| crystal | symmetry | system | method | remark | result |
|---|---|---|---|---|---|
| K in Ir at 600 K | - | - | ML-DFT (r2SCAN) | - | Gibbs energy of GB segregation -2.12 eV |
| orthorhombic Sr2Rh3Bi4 | #69 | - | ML-DFT (r2SCAN) | - | shear modulus 17.6 GPa |
| Pnma YScO3(100) on Pnnm OsAs2(010) | - | - | ML-r2SCAN+rVV10 with HSE06 band edges | - | hole barrier from YScO3 into OsAs2 -2.52 eV |
| orthorhombic RbCeMnTe3 | #63 | neutral Te vacancy (VTe), Te-rich conditions | ML-r2SCAN+rVV10 | - | ΔE_f 3.59 eV |
| film of Fm-3m Ca(100) on I-4 BAsO4(100), lattice match 2 | - | - | ML-r2SCAN+rVV10 with HSE06 band edges | this method failed a lab check | n-type SBH 1.18 eV |
| P63/mmc Ru(10-11) on Cmcm Pd3S(001) | - | - | ML-r2SCAN+rVV10 | this method failed a lab check | work of separation 3.75 J/m^2 |
| rhombohedral SrCaCu4AsPt | #166 | - | ML-DFT (r2SCAN) | - | predicted band gap 0.00 eV |
| orthorhombic V9Fe2Ni7Ru10 | #42 | - | ML-DFT (r2SCAN) | - | ω_p 2.59 eV |
| orthorhombic BiCuS2 | #62 | F atom occupying a S lattice site (FS) | ML-hybrid DFT (HSE06) | further charges may be stable | trap level E_t − E_v (+1/0) 1.26 eV |
| 1L-GaS on a VTe2 electrode | - | - | ML-r2SCAN+rVV10 | - | rigid work of separation 0.25 J/m^2 |
| orthorhombic Ti4ZnCo2Po2O16 | #51 | - | ML-DFT (r2SCAN) | - | shear modulus 94 GPa |
| rhombohedral TaBe3FeNi2Mo | #146 | - | ML-DFT (r2SCAN) | - | compression modulus 193 GPa |
| monoclinic Ca5In2Se2S6 | #12 | single Se ↔ In site swap, charge: 0 | ML-DFT (r2SCAN) | - | energy cost of swapping two nearby atoms 3.87 eV |
| Ag3Cr/Al2O3 | - | - | ML-DFT (r2SCAN) | a learned potential made the glass | unrelaxed work of adhesion 0.76 J/m^2 |
| a-Si-P-Ba-Na-O (cation ratio Si:P:Ba:Na = 80:12:5:3) | - | - | ML-r2SCAN+rVV10 | a learned potential made the glass | elastic modulus 58 GPa |
| TaN-terminated TaN(11−21) (ε-TaN structure) covered by Zr(0001) | - | - | ML-r2SCAN+rVV10 | this method failed a lab check | work of separation 3.98 J/m^2 |